crystal	space group	case	theory	result
BaGaYO4	#5	-	ML-r²SCAN	magnitude of the hydrostatic piezoelectric strain constant 1.61 pC/N
ScRuGa	#62	-	ML-r²SCAN	dielectric loss factor ε″ at 633 nm wavelength 24.1
CeHfSe4	#12	-	ML-r²SCAN+rVV10	net magnetization 0.011 T
ScGeNbO6	#102	evaluated at temperature T = 300 K	ML-r²SCAN	lattice contribution to the thermal conductivity 9.1 W/mK
Hf2Nb2Ru	#139	-	ML-r²SCAN	interband contribution to ε_2 at 1.25 eV 28.7
Ta2Pd4Hf	Ibam	-	ML-r²SCAN	figure of merit ρ_0λ 15.4 ×10⁻¹⁶ Ω m²
ZnSbI	#63	-	ML-r²SCAN + spin-orbit coupling	coefficient α of the SOC-induced valence-band spin splitting 0.0000 eV Å
Y4Fe2Co6Sn3Pb	#160	-	ML-r²SCAN	interband contribution to ε_2 at 2 eV 19.6
Hf7Ti7Cu5NiAu18	Pmmn	-	ML-r²SCAN	estimated band-gap energy (incl. SOC) 0.00 eV
SnNbSe2	#194	-	ML-r²SCAN	wavelength of the dip in R(λ) 525 nm
CuHg2InS4	#82	-	ML-r²SCAN shifted to the HSE06 gap	absorption coefficient at 589 nm from direct transitions 13.6 per μm
NaLiPa4Nb2O16	#1	-	ML-r²SCAN	cohesive energy (E_coh) 6.97 eV/atom
Zr2Nb2N	#123	-	ML-r²SCAN	DOS at the Fermi level 0.68 per eV per atom
YTi6Ge6	#71	-	ML-r²SCAN	net magnetic moment μ 0.000 μB/atom
C18H15ISn	#13	-	ML-r²SCAN+rVV10 shifted to the HSE06 gap	lowest photon energy with direct absorption coefficient α_dir ≥ 10 μm⁻¹ 4.18 eV
Ca2CrTaN4	C2/m	-	ML-r²SCAN	C11 391 GPa
Nb2VPd9	#123	-	ML-r²SCAN	visible light transmittance of a 10 nm film 10.2 %
Cd8Fe5Al3O20	#1	-	ML-r²SCAN+U shifted to the HSE06 gap	refractive index along the c axis at 589 nm 2.11
film of CuCl(100) on tetragonal ZrO2(001)	-	-	ML-r²SCAN+rVV10	interface dipole Δ 0.42 eV
Ba2Pt4InSn3	P-4m2	-	ML-r²SCAN	abs. cross section per particle volume (small sphere in water, 700–1350 nm) 5.71 μm²/μm³
YNiRh5	#62	-	ML-r²SCAN	absorptance averaged over the solar spectrum in the opaque limit 28.8 %
Tb6ScBiS12	#161	-	ML-r²SCAN shifted to the HSE06 gap	refractive index perpendicular to the c axis at 589 nm 2.83
V2PdC	#194	neutral Pd monovacancy (v_Pd), in the palladium-rich limit	ML-r²SCAN	ΔM_tot -0.01 μB
Cu3Ga2(SeO3)6	#14	-	ML-r²SCAN shifted to the HSE06 gap	Abbe no. 28.1
Ti6Rh4Au3	#139	-	ML-r²SCAN	minimum plasma frequency 1.97 eV
Ti3MoAs4	#164	-	ML-r²SCAN	interband contribution to ε_2 at 1 eV 37.5
P-6m2 MoP(0001) on Cmce Bi2TeO6(110)	-	-	ML-r²SCAN+rVV10	smallest cross-interface atomic separation 1.92 angstrom
Rb8O3I2	#12	-	ML-r²SCAN+rVV10 shifted to the HSE06 gap	refractive index at a wavelength of 589 nm 1.79
NaZn(CO3)(OH)	Pc	-	ML-r²SCAN	IR intensity of the most intense mode 1434 km/mol
Zr2Bi3Te16RuRh15	#194	-	ML-r²SCAN	450 nm reflectance 48.6 %
CuBe4O5	#40	-	ML-r²SCAN+U	estimated lowest direct bandgap 2.01 eV
Nb3SeI7	#156	-	ML-r²SCAN+rVV10	hole effective mass along c 6.2 m_e